Learned estimates of DFT results for possibly hypothetical materials (not first-principles results):

Q: What does ML-r²SCAN+U give for GdCo3O6 (C2/m)?
A: The highest zone-centre LO frequency is 707 cm^-1.

Task: estimate the ML-r²SCAN+U result for RhSeO$_3$F (P2$_1$/m, no. 11).
Answer: highest zone-centre LO frequency 854 cm^-1

Task: estimate the ML-DFT-r2SCAN result for RhAsS (P2$_1$3, no. 198).
Answer: highest zone-centre LO frequency 381 cm^-1

Task: estimate the ML-DFT-r2SCAN result for SrAg$_2$O$_2$ (C2/c, no. 15).
Answer: highest zone-centre LO frequency 563 cm^-1

Q: What does ML-DFT-r2SCAN give for Ca$_3$K$_2$Si$_3$O$_{10}$ (C2/c, no. 15)?
A: The highest zone-centre LO frequency is 1082 cm^-1.

Task: estimate the ML-r²SCAN+rVV10 result for Ge$_7$P$_{16}$Se$_7$ (Pm, no. 6).
Answer: highest zone-centre LO frequency 457 cm^-1

Q: What does ML-DFT-r2SCAN give for zirconium molybdate (Pmn2$_1$, no. 31)?
A: The highest zone-centre LO frequency is 1037 cm^-1.

Task: estimate the ML-r²SCAN+rVV10 result for Ba$_2$SbFeS$_5$ (Pnma, no. 62).
Answer: highest zone-centre LO frequency 395 cm^-1

Q: What does ML-DFT-r2SCAN give for CuNi$_2$PS$_4$ (I$\bar{4}$, no. 82)?
A: The highest zone-centre LO frequency is 518 cm^-1.

Q: What does ML-r²SCAN+rVV10 give for SrCdS2 (Pmc21)?
A: The highest zone-centre LO frequency is 323 cm^-1.

Q: What does ML-DFT-r2SCAN give for ZnLi$_2$GeS$_4$ (P$\bar{4}$2m, no. 111)?
A: The highest zone-centre LO frequency is 461 cm^-1.

Task: estimate the ML-r²SCAN+U result for CrCo2(PO4)2 (R3m).
Answer: highest zone-centre LO frequency 1178 cm^-1

Q: What does ML-r²SCAN+rVV10 give for aluminum telluride (Imm2, no. 44)?
A: The highest zone-centre LO frequency is 381 cm^-1.

Q: What does ML-r²SCAN+rVV10 give for Rb5CuSb2 (P-1)?
A: The highest zone-centre LO frequency is 227 cm^-1.

Q: What does ML-r²SCAN+U give for PdSnCuO$_4$ (Imma, no. 74)?
A: The highest zone-centre LO frequency is 636 cm^-1.

Q: What does ML-r²SCAN+U give for V$_2$Pt$_2$S$_7$ (C2/c, no. 15)?
A: The highest zone-centre LO frequency is 473 cm^-1.

Q: What does ML-DFT-r2SCAN give for BiGaAg$_2$O$_4$ (P$\bar{3}$m1, no. 164)?
A: The highest zone-centre LO frequency is 629 cm^-1.

Task: estimate the ML-DFT-r2SCAN result for PtAg$_2$Li$_2$F$_{10}$ (Cc, no. 9).
Answer: highest zone-centre LO frequency 617 cm^-1

Task: estimate the ML-DFT-r2SCAN result for AlBeBS$_4$ (I$\bar{4}$, no. 82).
Answer: highest zone-centre LO frequency 707 cm^-1

Q: What does ML-DFT-r2SCAN give for potassium heptafluorotantalate (P2$_1$/c, no. 14)?
A: The highest zone-centre LO frequency is 652 cm^-1.

Q: What does ML-DFT-r2SCAN give for Cs2HgS2 (Pbam)?
A: The highest zone-centre LO frequency is 390 cm^-1.

Task: estimate the ML-DFT-r2SCAN result for Sr$_3$AsN (C2/m, no. 12).
Answer: highest zone-centre LO frequency 468 cm^-1

Q: What does ML-DFT-r2SCAN give for AgLaSrO$_3$ (P2$_1$/m, no. 11)?
A: The highest zone-centre LO frequency is 603 cm^-1.

Q: What does ML-DFT-r2SCAN give for Pu$_3$NaCs$_4$O$_{12}$ (P$\bar{1}$, no. 2)?
A: The highest zone-centre LO frequency is 771 cm^-1.